# Properties predicted by machine learning for known or invented materials (not first-principles results)

We ran an ML model of a dielectric-dependent hybrid with spin–orbit coupling on the Ca0.5Pb0.5Zr0.25Ti0.75O3/SrHfO3 heterojunction, pseudomorphic on PbSnO3(001) (remark: this method failed a lab check) and found that its barrier height for electrons going from Ca0.5Pb0.5Zr0.25Ti0.75O3 to SrHfO3 is 2.3 eV. When Cu(001) on SrO(001) (rock salt structure) is calculated with ML-r2SCAN+rVV10 with HSE06 band edges, the n-type Schottky barrier height is 2.2 eV. We ran ML-r2SCAN+rVV10 on P3H19C15S3 (P1) and found that its electron effective mass is 4 m₀. When CdGaPS (P3m1, #156) is calculated with ML-DFT-HSE06, the high-frequency dielectric constant is 7.0. We ran ML-DFT-r2SCAN on CaGe on ZnSe(001) and found that its interface energy is -1.3 J m-2. We ran ML-DFT-r2SCAN on ZnLaNi2P2 (P-3m1) and found that its formation energy is -0.9 eV/atom. When Cs2YP2S7 (C2, #5) is calculated with ML-r2SCAN+rVV10, the bulk modulus is 19 GPa. We ran ML-DFT-r2SCAN on Zn2FeSi4Ni9Ir5 (P4/mmm, #123) and found that its predicted bandgap is 0.0 eV. When Ba and La on each other's sites in Ba2La (R-3m, #166) (charge: 0) is calculated with ML-r2SCAN+rVV10, the swap energy ΔE_swap for two nearby atoms is 0.0 eV. We ran an ML model of a dielectric-dependent hybrid with spin–orbit coupling on the NaSbO3/BiGaO3 heterojunction, pseudomorphic on NdGaO3(001) (remark: this method failed a lab check) and found that its barrier height for holes going from NaSbO3 to BiGaO3 is -1.8 eV. When the Cu(001)/MgGa2O4(001) interface is calculated with ML-r2SCAN+rVV10 (remark: this method failed a lab check), the work of separation is 0.9 J m-2. When a (001)-oriented surface of Ga2GeO5 (Pmmn, #59) (from the bulk band edges) is calculated with ML-DFT-HSE06, the ionisation energy is 9.8 eV. When PbTa2Se6 (C2/c, #15) is calculated with ML-r2SCANh, the static ε_r is 37. We ran ML-r2SCAN+rVV10 on a-P28Se40Si9Te23 (remark: a learned potential made the glass) and found that its Young's modulus E is 16 GPa. When Mn8Cu8Ni3Sb3Mo3Au3 (Cmmm, #65) is calculated with ML-DFT-PBEsol, the modulus of rigidity (G) is 55 GPa. We ran ML-r2SCAN+rVV10 on Cmcm Hf3AlN(021) on P42/mnm CrO2(110) (remark: this method failed a lab check) and found that its work of separation is 5.4 J m-2.